# Approximate values from a learned model for real and hypothetical materials (not calculations)

ML-r2SCAN+rVV10 run on potassium lutetium sulfide (R-3m) finished: vibrational free energy (100 K) = 28 meV/atom
ML-r2SCAN+rVV10 run on CsAgThSe3 (Cmcm) finished: vibrational free energy (100 K) = 11 meV/atom
ML-DFT (r2SCAN) run on Li2ZnGeO4 (I-42m) finished: vibrational free energy (100 K) = 74 meV/atom
ML-r2SCAN+rVV10 run on Ba5In10W7Se20S8 (P-1) finished: vibrational free energy (100 K) = 20 meV/atom
ML-DFT (r2SCAN) run on chromium monogermanide (C2/m) finished: vibrational free energy (100 K) = 30 meV/atom
ML-r2SCAN+U run on YCoSbO6 (P42nm) finished: vibrational free energy (100 K) = 68 meV/atom
ML-DFT (r2SCAN) run on TmB2O4Cl (P-1) finished: vibrational free energy (100 K) = 99 meV/atom
ML-DFT (r2SCAN) run on BaScIrO6 (P312) finished: vibrational free energy (100 K) = 58 meV/atom
ML-r2SCAN+U run on CaCu4BHO10 (P21/m) finished: vibrational free energy (100 K) = 92 meV/atom
ML-DFT (r2SCAN) run on LaFe2Ge2 (I4/mmm) finished: vibrational free energy (100 K) = 25 meV/atom
ML-r2SCAN+rVV10 run on Cd3Bi2Te6 (R3) finished: vibrational free energy (100 K) = 4 meV/atom
ML-DFT (r2SCAN) run on magnesium germanium nitride (R3) finished: vibrational free energy (100 K) = 82 meV/atom
ML-DFT (r2SCAN) run on CeGdLu2Te4O4 (Cm) finished: vibrational free energy (100 K) = 30 meV/atom
ML-r2SCAN+rVV10 run on La3Ag11 (Immm) finished: vibrational free energy (100 K) = 8 meV/atom
ML-DFT (r2SCAN) run on Sc2O2Se (P63/mmc) finished: vibrational free energy (100 K) = 55 meV/atom
ML-r2SCAN+U run on CaNiO2 (R-3m) finished: vibrational free energy (100 K) = 57 meV/atom
ML-r2SCAN+U run on Ca4Ga2BrClO6 (P-3) finished: vibrational free energy (100 K) = 51 meV/atom
ML-r2SCAN+rVV10 run on Ag2HgPbSe2S2 (C2) finished: vibrational free energy (100 K) = 11 meV/atom
ML-DFT (r2SCAN) run on La6Hf2TiCr3O24 (P1) finished: vibrational free energy (100 K) = 63 meV/atom
ML-DFT (r2SCAN) run on Mn2Bi (P-31m) finished: vibrational free energy (100 K) = 14 meV/atom
ML-DFT (r2SCAN) run on ErIr3Ga7 (R-3c) finished: vibrational free energy (100 K) = 22 meV/atom
ML-DFT (r2SCAN) run on BaAlRuO6 (P42/mmc) finished: vibrational free energy (100 K) = 67 meV/atom
ML-DFT (r2SCAN) run on BaYTa8CuO16 (P21) finished: vibrational free energy (100 K) = 61 meV/atom
ML-DFT (r2SCAN) run on La3KBiO6 (R-3c) finished: vibrational free energy (100 K) = 39 meV/atom
ML-r2SCAN+rVV10 run on Ca2SnPbI8 (P-1) finished: vibrational free energy (100 K) = 2 meV/atom
ML-DFT (r2SCAN) run on BaCdS2 (Pmn21) finished: vibrational free energy (100 K) = 21 meV/atom
ML-DFT (r2SCAN) run on In4SbSe8 (I4/mmm) finished: vibrational free energy (100 K) = 14 meV/atom
ML-r2SCAN+rVV10 run on SrNiSe (P63/mmc) finished: vibrational free energy (100 K) = 21 meV/atom
ML-r2SCAN+rVV10 run on sodium orthothiostannate (P-421c) finished: vibrational free energy (100 K) = 29 meV/atom
ML-DFT (r2SCAN) run on Rb3Fe2(AsO4)3 (Cmc21) finished: vibrational free energy (100 K) = 61 meV/atom
ML-r2SCAN+rVV10 run on La2Y6USe3O12 (P3) finished: vibrational free energy (100 K) = 47 meV/atom
ML-DFT (r2SCAN) run on La6As5Se (C2) finished: vibrational free energy (100 K) = 17 meV/atom